About these data: all values are estimated by a machine-learned model of the named method and are neither calculated nor measured. Some random noise has been added.

In surrogate HSE06, the pairing energy (neutral defects, energy released on pairing) associated with a tantalum interstitial defect neighboring a cobalt interstitial defect (Taᵢ–Coᵢ) in diamond cubic elemental silicon (Fd-3m) is 1.5 eV.
If surrogate r2SCAN is used for the manganese interstitial at the interface that Ge (001) forms with ZrGe<sub>2</sub> (remark: an idealized interface), the resulting minimum segregation energy (interface minus semiconductor interior, at the most favourable site) is about -3.8 eV.
The work of separation (relaxed separated slabs minus the joined interface, per unit area, with the impurity on its preferred side) obtained with surrogate r2SCAN for a layer of Rh (111) on a substrate of CaCO<sub>3</sub> (10-14) with hydrogen at an areal density of 11.2 nm^-2 sandwiched between them (remark: not checked against measurements) is 0.3 J/m2.
As for the Sn (100)/Ta-terminated TaB<sub>2</sub> (0001) interface after the addition of 3.0 atoms of fluorine per square nanometre (remark: not checked against measurements), the work of adhesion (energy per area to part the interface into relaxed surfaces, leaving the impurity where the energy is lower) with surrogate r2SCAN comes out at 1.77 J/m2.
The entry for antimony substituting for Ge placed at the NiSi (MnP type)-on-Ge (111) interface (remark: an idealized interface) records the surrogate r2SCAN interface segregation energy (referenced to the dopant inside the semiconductor, negative if the best interface site attracts it) as -0.62 eV.
At the surrogate HSE06 level, the binding energy (positive if they attract) (between neutral defects) for vanadium at an interstitial site neighboring a Be substitutional in α-germanium is 2.1 eV.
The surrogate r2SCAN number for the segregation energy (best interface site versus semiconductor bulk, negative values favour pile-up) of a single molybdenum interstitial located at the Si (111)/Os boundary (remark: an idealized interface) is about -1.7 eV.
Question: For the Cl–Zn complex (Cl_{O}–Zn_{i}) in alpha-Al2O3 (#167), what is the binding energy (positive if they attract) (between neutral defects) in surrogate HSE06? Answer: -1.48 eV.
Note on Pd (111) on Ti-terminated TiB<sub>2</sub> (0001) with a sheet density of 3.6e14 oxygen atoms per cm² between them (remark: this method has passed no lab check, and failed one on pairs that react): relaxed separation work (lower of the values for leaving the impurity on the film or on the substrate) with surrogate r2SCAN+rVV10 is about 3.7 J/m2.
The surrogate r2SCAN functional places the segregation energy (negative when the best interface site is more stable than a site inside the semiconductor) for interstitial sulfur at the interface between Gd<sub>3</sub>Si<sub>5</sub> and Ge (111) (remark: an idealized interface) at -4.8 eV.
Applied to F_C-Cl_i in cubic diamond (carbon), surrogate HSE06 gives the pairing energy (energy cost of separating the pair) for neutral defects as about 8.5 eV.
As for Cl(i)-Li(i) in diamond-cubic germanium, the binding energy (positive if they attract) (between neutral defects) with surrogate HSE06 comes out at 0.10 eV.
